Machine-learning estimates, not calculations

Task: estimate the ML-predicted r2SCAN+rVV10 result for In₂Ge₂O₇(111) (C2/m) with a V₃B₄(112) (Immm) overlayer (remark: this method failed a lab check: work of separation).
Answer: work of interfacial separation 2.16 J m⁻²

Task: estimate the ML-predicted r2SCAN+rVV10 result for BaAu₂P₄(001) (Fddd) with a ZnO(112̄0) (P6₃mc) overlayer.
Answer: work of interfacial separation 1.09 J m⁻²

Q: What does ML-predicted r2SCAN+rVV10 give for BeSe(100) (F4̄3m) with a MgAg(100) (Pm3̄m) overlayer (remark: this method failed a lab check: work of separation)?
A: The work of interfacial separation is 1.07 J m⁻².

Task: estimate the ML-predicted r2SCAN+rVV10 result for Zr₃O(101̄1) (R3̄c) with a PtCoO₂(0001) (R3̄m) overlayer.
Answer: work of interfacial separation 6.2 J m⁻²

Q: What does ML-predicted r2SCAN+rVV10 give for Cu(111) on NbN(001) (rock salt structure) (remark: this method has passed no lab check, and failed one on pairs that react)?
A: The work of separation (WoS) is 2.11 J m⁻².

Q: What does ML-predicted r2SCAN+rVV10 give for NiO(100) (Fm3̄m) with a Li₂AgSb(100) (F4̄3m) overlayer?
A: The work of interfacial separation is 1.06 J m⁻².

Q: What does ML-predicted r2SCAN+rVV10 give for Co₂AlSi₂(011̄1) (P3̄m1) with a HfGe₂(010) (Cmcm) overlayer?
A: The work of interfacial separation is 3.1 J m⁻².

Task: estimate the ML-predicted r2SCAN+rVV10 result for P-3m1 ZrTe2(0001) on Pnnm OsSb2(101) (remark: this method failed a lab check: work of separation).
Answer: work of interfacial separation 0.8 J m⁻²